Ca8La3Ge2 (space group Cmmm)
functional: ML-DFT-r2SCAN
VLT (10 nm film): 36.4 %

VWCrRh9 (space group P21/c)
functional: ML-DFT-r2SCAN
VLT (10 nm film): 7.97 %

cubic SnNb₄Zn (space group F4̄3m)
functional: ML-DFT-r2SCAN
VLT (10 nm film): 17.2 %

cubic Sc₃Mn₂Cu₂Ni₃Sn₂ (space group F4̄3m)
functional: ML-DFT-r2SCAN
VLT (10 nm film): 28.9 %

tetragonal YTcSi₃ (space group I4mm)
functional: ML-DFT-r2SCAN
VLT (10 nm film): 20.8 %

monoclinic Ge₃C (space group C2)
functional: ML-DFT-r2SCAN
VLT (10 nm film): 32.3 %

orthorhombic Ge₁₁Sn (space group Immm)
functional: ML-DFT-r2SCAN
VLT (10 nm film): 20.0 %

hexagonal MgV₆Sn₆ (space group P6/mmm)
functional: ML-DFT-r2SCAN
VLT (10 nm film): 28.7 %

rhombohedral Hf₆Sc₃C₂N₄ (space group R3̄m)
functional: ML-DFT-r2SCAN
VLT (10 nm film): 37.5 %

HoCd3 (space group P63/mmc)
functional: ML-DFT-r2SCAN
VLT (10 nm film): 30.6 %

monoclinic SrZn₂SiGe (space group P2₁/c)
functional: ML-DFT-r2SCAN
VLT (10 nm film): 19.3 %

orthorhombic Mg₃Au₂Al₃ (space group Cmcm)
functional: ML-DFT-r2SCAN
VLT (10 nm film): 22.3 %

tetragonal ordered MgIn₀.₂₅Ga₃.₇₅ (space group P4/mmm)
functional: ML-DFT-r2SCAN
VLT (10 nm film): 10.6 %

orthorhombic Mn₂Fe₂Zn (space group Immm)
functional: ML-DFT-r2SCAN
VLT (10 nm film): 23.7 %

Te10In3Sn3 (space group P-62m)
functional: ML-DFT-r2SCAN
VLT (10 nm film): 33.7 %

monoclinic Ti₂NbC₂ (space group C2/c)
functional: ML-DFT-r2SCAN
VLT (10 nm film): 28.0 %